Surrogate-model predictions

estimated HSE06 run on zirconia in P21/c, #14, interstitial B (B_{i}) diffusion, monoclinic, charge state -1 finished: migration barrier = 1.75 eV